These calculated values have been blurred a little, so none is exact

1. TaN (P$\bar{6}$m2, No. 187), diffusion of the Ti$_{\mathrm{Ta}}$-V$_{\mathrm{Ta}}$ complex, WC-type: approximate DFT-r2SCAN migration barrier in the (0 0 1) plane 3.87 eV
2. MgO, Sn$_{\mathrm{i}}$ migration, net charge +4: approximate DFT-HSE06 migration barrier for 3D percolation 3.83 eV
3. HfO$_2$ (P2$_1$/c, No. 14), Ta$_{\mathrm{i}}$ migration, monoclinic, doubly positive, unpaired electrons: 1: approximate DFT-r2SCAN [1 0 1] migration barrier 2.3 eV
4. Al$_2$O$_3$ (R$\bar{3}$c, No. 167), Ga$_{\mathrm{i}}$ migration, corundum, singly positive: approximate DFT-HSE06 migration barrier for 3D percolation 1.95 eV